Surrogate-model predictions

4H-SiC, vacancy-assisted Sn on C sites (with V_C) carrying total charge +1
functional: ML-estimated HSE06
activation energy for migration: 6.49 eV

ZnO, Ga_int in the +1 charge state, wurtzite
functional: ML-predicted r2SCAN
energy barrier for diffusion (excluding formation): 0.74 eV

C (space group Fd-3m), interstitial W atoms, q = +1, diamond-cubic
functional: ML-r2SCAN
diffusion barrier: 3.09 eV

anatase TiO2, mobile interstitial Sc in charge state +3
functional: estimated r2SCAN
hopping barrier for long-range diffusion: 1.14 eV

AlAs (space group F-43m), interstitial Cu diffusion, zinc-blende, charge 0
functional: ML-estimated r2SCAN
migration barrier: 0.43 eV

HfZrO4, diffusing Ta interstitials carrying total charge +3, ordered ferroelectric
functional: ML-predicted r2SCAN
energy barrier for diffusion (excluding formation): 2.3 eV

GaN, substitutional Sr on the Ga sublattice diffusing with a Ga vacancy with charge -4, wurtzite
functional: ML-HSE06
migration barrier: 2.64 eV

Al2O3 (space group R-3c), +1 state of Sc in interstitial configuration, corundum
functional: ML-r2SCAN
migration barrier: 2.59 eV

zinc-blende GaP, As in interstitial configuration carrying total charge -1
functional: ML-predicted r2SCAN
long-range migration barrier: 0.86 eV

Si3N4, S in interstitial configuration, q = +2, β-phase
functional: ML-estimated r2SCAN
activation energy for migration: 0.68 eV

Al (space group Fm-3m), vacancy-assisted K on Al sites (with V_Al), fcc
functional: ML-estimated r2SCAN
long-range migration barrier: 1.5 eV

CdTe (space group F-43m), interstitially diffusing He carrying total charge 0, zinc-blende
functional: ML-estimated HSE06
diffusion barrier: 0.55 eV

LaAlO3, Ba atom at an interstitial site carrying total charge +2, rhombohedral
functional: ML-estimated HSE06
migration energy: 1.52 eV

zinc-blende ZnSe, La on interstitial sites in charge state +3
functional: ML-r2SCAN
diffusion barrier: 1.27 eV

Ag (space group Fm-3m), In(Ag) diffusing via V(Ag), fcc
functional: estimated r2SCAN
activation energy for migration: 0.68 eV

cuprite Cu2O, Mo interstitial in charge state +2
functional: ML-predicted r2SCAN
migration barrier: 0.76 eV